Estimates for ideal, clean interfaces

Task: estimate the surrogate r2SCAN+rVV10 result for Ta(110) on NaF(110) (rock salt type) (remark: this method failed a lab check: a work of adhesion's change between two substrates).
Answer: interfacial cleavage energy 1 J/m2

Task: estimate the surrogate r2SCAN+rVV10 result for Fm-3m TbTe(100) on P63/mmc C(0001).
Answer: work of separation (WoS) 0.2 J/m2

Task: estimate the surrogate r2SCAN+rVV10 result for cubic Fe3O4(111) on a hexagonal FeSn(10-10) substrate.
Answer: work of separation (WoS) 1.7 J/m2

Q: What does surrogate r2SCAN+rVV10 give for P42/nmc ZrO2(101) on I-42d CuGaSe2(101)?
A: The work of separation (WoS) is 0.6 J/m2.

Task: estimate the surrogate r2SCAN+rVV10 result for monoclinic Lu2WO6(001) on a fluorite CaF2(110) substrate.
Answer: work of separation (WoS) 1.8 J/m2

Q: What does surrogate r2SCAN+rVV10 give for cubic LuRh2(111) on a bcc W(111) substrate?
A: The work of separation (WoS) is 4.9 J/m2.

Task: estimate the surrogate r2SCAN+rVV10 result for trigonal Ta2C(01-11) on a wurtz-stannite Cu2ZnSiS4(010) substrate (remark: this method failed a lab check: work of separation).
Answer: work of separation (WoS) 1.6 J/m2

Q: What does surrogate r2SCAN+rVV10 give for Co(0001) on Mo5Si3(101) (W5Si3 type) (remark: this method has passed no lab check, and failed one on pairs that react)?
A: The interfacial cleavage energy is 4.1 J/m2.

Q: What does surrogate r2SCAN+rVV10 give for Im-3m Na(110) on Pnma PtGe(001)?
A: The work of separation (WoS) is 1.6 J/m2.

Q: What does surrogate r2SCAN+rVV10 give for C49 ZrSi2(010) on a hexagonal MgTe(11-20) substrate (remark: this method failed a lab check: work of separation)?
A: The work of separation (WoS) is 1.1 J/m2.

Q: What does surrogate r2SCAN+rVV10 give for C15 NdMg2(110) on a SiO2(100) (I-42d) substrate (remark: this method failed a lab check: work of separation)?
A: The work of separation (WoS) is 2.8 J/m2.

Q: What does surrogate r2SCAN+rVV10 give for cubic HoTl(110) on a cubic Ba3SnO(100) substrate?
A: The work of separation (WoS) is 1.4 J/m2.

Task: estimate the surrogate r2SCAN+rVV10 result for trigonal GaPO4(0001) on a rhombohedral MoS2(0001) substrate.
Answer: work of separation (WoS) 0.2 J/m2

Task: estimate the surrogate r2SCAN+rVV10 result for monoclinic Nb2Se(001) on an orthorhombic W2C(010) substrate.
Answer: work of separation (WoS) 3 J/m2

Task: estimate the surrogate r2SCAN+rVV10 result for cubic Fe(110) on a cubic CoSi(110) substrate.
Answer: work of separation (WoS) 4 J/m2

Task: estimate the surrogate r2SCAN+rVV10 result for trigonal Ti6O(0001) on a bcc Li(111) substrate.
Answer: work of separation (WoS) 2 J/m2